{"formula": "Sr₃LaTh₂As₄", "sg": "P1, triclinic", "xc": "ML-r2SCAN+rVV10", "free-carrier plasma frequency [eV]": 1.84}
{"formula": "ScW7Mo24", "sg": "Fm-3m", "xc": "ML-DFT-r2SCAN", "free-carrier plasma frequency [eV]": 6.51}
{"formula": "ZrTaPd4", "sg": "Cmmm", "xc": "ML-DFT-r2SCAN", "free-carrier plasma frequency [eV]": 4.47}
{"formula": "SrLaMg₄", "sg": "Immm, orthorhombic", "xc": "ML-DFT-r2SCAN", "free-carrier plasma frequency [eV]": 3.06}
{"formula": "Na₆MnF₁₂", "sg": "R3̄, rhombohedral", "xc": "ML-DFT-r2SCAN", "free-carrier plasma frequency [eV]": 0.41}
{"formula": "Be5N3", "sg": "P63/mcm", "xc": "ML-r2SCAN+rVV10", "free-carrier plasma frequency [eV]": 3.49}
{"formula": "NiNbAl₆", "sg": "P6̄m2, hexagonal", "xc": "ML-DFT-r2SCAN", "free-carrier plasma frequency [eV]": 3.53}
{"formula": "Ba8Tl3AgF4", "sg": "Fm-3m", "xc": "ML-DFT-r2SCAN", "free-carrier plasma frequency [eV]": 1.83}
{"formula": "IrAlRhO₆", "sg": "P3̄1c, trigonal", "xc": "ML-DFT-r2SCAN", "free-carrier plasma frequency [eV]": 1.58}
{"formula": "LaHfScNi2Ge4Pd2", "sg": "P-43m", "xc": "ML-DFT-r2SCAN", "free-carrier plasma frequency [eV]": 2.85}
{"formula": "CrMnHfSb", "sg": "R3m, rhombohedral", "xc": "ML-DFT-r2SCAN", "free-carrier plasma frequency [eV]": 2.52}
{"formula": "FeCo₂Rh₂", "sg": "F222, orthorhombic", "xc": "ML-DFT-r2SCAN", "free-carrier plasma frequency [eV]": 4.60}